Estimates for ideal, clean interfaces

With ML-estimated r²SCAN+rVV10, we obtain for the Zn (0001)/anatase-type TiO$_{2}$ (101) interface (remark: this method failed a lab check: a work of adhesion's change between two substrates) an ideal work of separation (W$_{sep}$) of 0.57 J m-2. Calculations on I4/mcm CoSn2(110) on I4/mcm V5Si3(101) with ML-estimated r²SCAN+rVV10 yield a separation work of 3.08 J m-2. With ML-estimated r²SCAN+rVV10, we obtain for cubic Ca (110) on top of tetragonal Zn$_{3}$P$_{2}$ (001) (remark: this method failed a lab check: work of separation) a separation work of 1.91 J m-2. With ML-estimated r²SCAN+rVV10, we obtain for P4/nmm TaMoN(001) on I4/mmm NbGa3(001) a separation work of 1.81 J m-2. Calculations on cubic Ni (111) on top of tetragonal Nb$_{5}$Si$_{3}$ (110) with ML-estimated r²SCAN+rVV10 yield a separation work of 4.15 J m-2. With ML-estimated r²SCAN+rVV10, we obtain for trigonal Zr$_{5}$Te$_{6}$ (10-10) on top of orthorhombic LaOS (110) (remark: this method failed a lab check: work of separation) a separation work of 1.12 J m-2. Calculations on cubic ThSe (100) on top of cubic CoAl (110) with ML-estimated r²SCAN+rVV10 yield a separation work of 2.59 J m-2. Calculations on tetragonal Mo$_{2}$N (101) on top of tetragonal InGaSb$_{2}$ (001) [zincblende (100)] with ML-estimated r²SCAN+rVV10 (remark: this method failed a lab check: work of separation) yield a separation work of 3.06 J m-2. Calculations on the Ag (001)/zinc blende-type BN (110) interface with ML-estimated r²SCAN+rVV10 (remark: this method failed its lab check) yield an ideal work of separation (W$_{sep}$) of 0.97 J m-2. With ML-estimated r²SCAN+rVV10, we obtain for Cmme Pb2OClF(010) on Pm-3m SrTiO3(100) a separation work of 0.42 J m-2. Calculations on monoclinic TaSb$_{2}$ (20-1) on top of orthorhombic FeAl$_{3}$Si$_{2}$ (100) with ML-estimated r²SCAN+rVV10 yield a separation work of 1.61 J m-2. Calculations on cubic Co$_{2}$MnSi (111) on top of cubic Ni$_{3}$Si (110) with ML-estimated r²SCAN+rVV10 yield a separation work of 5 J m-2. With ML-estimated r²SCAN+rVV10, we obtain for Pm-3m LaPd3(110) on F-43m BN(110) (remark: this method failed a lab check: work of separation) a separation work of 1.69 J m-2. With ML-estimated r²SCAN+rVV10, we obtain for P6/mmm ThNi2(0001) on Fm-3m Au(110) a separation work of 3.32 J m-2. Calculations on Ibam Ti6Ge5(011) on P63mc PbI2(0001) [4H polytype] with ML-estimated r²SCAN+rVV10 (remark: this method failed a lab check: work of separation) yield a separation work of 1.01 J m-2. With ML-estimated r²SCAN+rVV10, we obtain for hexagonal TlInS$_{2}$ (0001) on top of cubic CdTe (110) a separation work of 0.34 J m-2. Calculations on hexagonal MnAs (10-10) on top of rhombohedral PdCoO$_{2}$ (0001) with ML-estimated r²SCAN+rVV10 yield a separation work of 3.21 J m-2. With ML-estimated r²SCAN+rVV10, we obtain for tetragonal PdHg (101) on top of tetragonal CuAl$_{2}$ (211) a separation work of 2.53 J m-2. Calculations on orthorhombic Au$_{2}$O$_{3}$ (110) on top of orthorhombic LaAsTe (001) with ML-estimated r²SCAN+rVV10 yield a separation work of 3.14 J m-2. Calculations on Fm-3m Al(110) on Fm-3m Ni(100) with ML-estimated r²SCAN+rVV10 yield a separation work of 4.16 J m-2. With ML-estimated r²SCAN+rVV10, we obtain for cubic LiGa (110) on top of tetragonal TiAlN$_{2}$ (001) [rock salt (100)] a separation work of 1.51 J m-2. Calculations on orthorhombic CoB (001) on top of cubic LaPb$_{3}$ (111) with ML-estimated r²SCAN+rVV10 yield a separation work of 2.46 J m-2. With ML-estimated r²SCAN+rVV10, we obtain for cubic Ir (111) on top of tetragonal InBi (102) a separation work of 2.36 J m-2. With ML-estimated r²SCAN+rVV10, we obtain for Fd-3m ZnAl2O4(100) on C2/c NdB3O6(10-1) a separation work of 1.83 J m-2. Calculations on hexagonal Os (10-10) on top of cubic Mg$_{2}$Ge (110) with ML-estimated r²SCAN+rVV10 (remark: this method failed a lab check: work of separation) yield a separation work of 3.25 J m-2. With ML-estimated r²SCAN+rVV10, we obtain for hexagonal ZrB$_{2}$ (10-11) on top of orthorhombic SrSn (010) a separation work of 1.65 J m-2. Calculations on cubic Ti$_{3}$AlN (100) on top of cubic CrN (100) with ML-estimated r²SCAN+rVV10 (remark: this method failed a lab check: work of separation) yield a separation work of 4.56 J m-2. With ML-estimated r²SCAN+rVV10, we obtain for orthorhombic ZrGe$_{2}$ (010) on top of tetragonal Ba$_{2}$OTe (001) (remark: this method failed a lab check: work of separation) a separation work of 0.59 J m-2. With ML-estimated r²SCAN+rVV10, we obtain for LaRh(010) on top of Cs2PtCl6(110) (remark: this method failed a lab check: work of separation) a separation work of 1.3 J m-2. Calculations on orthorhombic LaFeO$_{3}$ (100) on top of tetragonal InGaP$_{2}$ (100) [zincblende (110)] with ML-estimated r²SCAN+rVV10 yield a separation work of 1.52 J m-2. Calculations on the La (001)/PdCoO$_{2}$ (01−11) interface with ML-estimated r²SCAN+rVV10 (remark: this method has passed no lab check, and failed one on pairs that react) yield an ideal work of separation (W$_{sep}$) of 3.9 J m-2. With ML-estimated r²SCAN+rVV10, we obtain for rhombohedral AlF$_{3}$ (01-12) on top of orthorhombic GeSe (001) a separation work of 0.16 J m-2.